# Machine-learning estimates for known or invented materials (not calculations)

AuNO4 in C2/c (T/K = 300) was studied in ML-r²SCAN, where its isotopically pure lattice thermal conductivity equals 4.5 W/(m K).
Zn6SeS5 in C2/m was studied in ML-r²SCAN, where its mean lattice thermal conductivity with one isotope of each element at 300 K by the Boltzmann equation in r2SCAN equals 2.46 W/(m K).